ML estimates for known or invented materials (not simulated directly)

Calculations on TlGaTe2 (I-42d) (at 300 K) with ML-r²SCAN yield a phonon thermal conductivity of the isotopically pure crystal of 0.42 W m-1 K-1. With ML-r²SCAN+U, we obtain for BaNa3Li3Ti8O20 (P-3) (at 300 K) a phonon thermal conductivity of the isotopically pure crystal of 2.91 W m-1 K-1. With ML-r²SCAN+rVV10, we obtain for Sr3ThS7 (Imm2) an average lattice thermal conductivity κ_L at 300 K without isotope scattering (Boltzmann transport equation, r2SCAN) of 2.53 W m-1 K-1. With ML-r²SCAN+rVV10, we obtain for CeOCl2 (P6_3/mmc) an average lattice thermal conductivity κ_L at 300 K without isotope scattering (Boltzmann transport equation, r2SCAN) of 4.4 W m-1 K-1. Calculations on Co2BPSe6 (P21) with ML-r²SCAN+rVV10 yield an average lattice thermal conductivity κ_L at 300 K without isotope scattering (Boltzmann transport equation, r2SCAN) of 4.0 W m-1 K-1. Calculations on Ba3B2Sb4 (C2/c) (at 300 K) with ML-r²SCAN+rVV10 yield a phonon thermal conductivity of the isotopically pure crystal of 0.92 W m-1 K-1. With ML-r²SCAN, we obtain for KClO4 (F-43m) an average lattice thermal conductivity κ_L at 300 K without isotope scattering (Boltzmann transport equation, r2SCAN) of 1.22 W m-1 K-1. With ML-r²SCAN, we obtain for Cu2CoSiO5 (C2/m) (at 300 K) a phonon thermal conductivity of the isotopically pure crystal of 3.5 W m-1 K-1. With ML-r²SCAN, we obtain for KBaBiNpO7 (Imma) (temperature: 300) an average lattice thermal conductivity κ_L at 300 K without isotope scattering (Boltzmann transport equation, r2SCAN) of 2.01 W m-1 K-1. Calculations on K3InTe3 (P2_1/c) with ML-r²SCAN yield an average lattice thermal conductivity κ_L at 300 K without isotope scattering (Boltzmann transport equation, r2SCAN) of 0.322 W m-1 K-1. With ML-r²SCAN+rVV10, we obtain for MgLi2Se3 (Cc) an average lattice thermal conductivity κ_L at 300 K without isotope scattering (Boltzmann transport equation, r2SCAN) of 3.05 W m-1 K-1. Calculations on LiSiC2 (I41/amd) (at 300 K) with ML-r²SCAN yield a phonon thermal conductivity of the isotopically pure crystal of 18.5 W m-1 K-1. Calculations on P2TeS6 (R3) (at 300 K) with ML-r²SCAN yield a phonon thermal conductivity of the isotopically pure crystal of 1.69 W m-1 K-1. Calculations on Cd8SbAsP2I4 (P1) (temperature: 300) with ML-r²SCAN+rVV10 yield an average lattice thermal conductivity κ_L at 300 K without isotope scattering (Boltzmann transport equation, r2SCAN) of 0.42 W m-1 K-1. With ML-r²SCAN+rVV10, we obtain for SrGa5CuBS10 (P-1) (temperature: 300) an average lattice thermal conductivity κ_L at 300 K without isotope scattering (Boltzmann transport equation, r2SCAN) of 1.17 W m-1 K-1. With ML-r²SCAN, we obtain for Ca2Ge2BiF12 (P2) (at 300 K) a phonon thermal conductivity of the isotopically pure crystal of 0.76 W m-1 K-1. With ML-r²SCAN, we obtain for K2Li2US4 (C2/m) (temperature: 300) an average lattice thermal conductivity κ_L at 300 K without isotope scattering (Boltzmann transport equation, r2SCAN) of 2.37 W m-1 K-1. Calculations on LiCu2SbTe4 (I-42m) with ML-r²SCAN yield an average lattice thermal conductivity κ_L at 300 K without isotope scattering (Boltzmann transport equation, r2SCAN) of 4.2 W m-1 K-1. Calculations on ordered ZnS0.5Se0.5 (P-4m2) (at 300 K) with ML-r²SCAN+rVV10 yield a phonon thermal conductivity of the isotopically pure crystal of 21.5 W m-1 K-1. With ML-r²SCAN+rVV10, we obtain for CsYCdTe3 (Cmcm) an average lattice thermal conductivity κ_L at 300 K without isotope scattering (Boltzmann transport equation, r2SCAN) of 1.07 W m-1 K-1. Calculations on BaLuAuSe3 (R3m) (at 300 K) with ML-r²SCAN+rVV10 yield a phonon thermal conductivity of the isotopically pure crystal of 0.94 W m-1 K-1. With ML-r²SCAN+rVV10, we obtain for Cs2BeB24H24 (Pm) an average lattice thermal conductivity κ_L at 300 K without isotope scattering (Boltzmann transport equation, r2SCAN) of 0.97 W m-1 K-1. Calculations on Li2MgBeP2 (P-4m2) with ML-r²SCAN yield an average lattice thermal conductivity κ_L at 300 K without isotope scattering (Boltzmann transport equation, r2SCAN) of 6.5 W m-1 K-1. Calculations on Li5MgSbTe2 (P3m1) (at 300 K) with ML-r²SCAN+rVV10 yield a phonon thermal conductivity of the isotopically pure crystal of 2.03 W m-1 K-1.